* Ti2Sc2N (I4/mmm): ML-r2SCAN meta-GGA estimated band gap 0.00 eV